Surrogate-model predictions

bixbyite In2O3 in Ia-3, nitrogen replacing an oxygen atom next to an extra, interstitial sodium atom by ML-predicted HSE06 → binding energy (positive if they attract) (N_O(+2) + Na_i(+1) → N_O–Na_i(+3)) -0.55 eV
wurtzite AlN, La on Al's site next to interstitial N by surrogate HSE06 → reaction energy gain for La_Al(0) + N_i(+2) → La_Al–N_i(+2) 0.41 eV
wurtzite GaN in P63mc, Cu interstitial beside Nb replacing a Ga atom by ML-HSE06 → stabilization energy of the pair in Nb_Ga(+1) + Cu_i(+1) → Nb_Ga–Cu_i(+2) -0.01 eV
Si3N4, interstitial B atom carrying total charge +3, β-phase by ML-estimated r2SCAN → long-range migration barrier 0.62 eV